Surrogate-model predictions

cubic Mg2Sn(110) on top of cubic Tl2PtCl6(100); surrogate r2SCAN+rVV10; work of separation per unit area 0.78 J/m²
Pnma IrSi(011) on Cmcm InPO4(011); surrogate r2SCAN+rVV10 (remark: this method failed a lab check: work of separation); work of separation per unit area 1.43 J/m²
orthorhombic LaYO<sub>3</sub>(100) on trigonal La<sub>2</sub>O<sub>2</sub>S(0001); surrogate r2SCAN+rVV10; work of separation per unit area 1.56 J/m²
P4/mmm NbIr(100) on I4/mmm PbF4(001); surrogate r2SCAN+rVV10 (remark: this method failed a lab check: work of separation); work of separation per unit area 6.58 J/m²